Neural-network predictions for real and hypothetical materials:

We ran ML-PBEsol on the (211) surface of ScRhP3 (Pm-3n) and found that its work function is 4.55 eV.